At the ML-r2SCAN+D4 level, Y2PS (P4/mmm) shows a heat of formation of -2.2 eV per atom.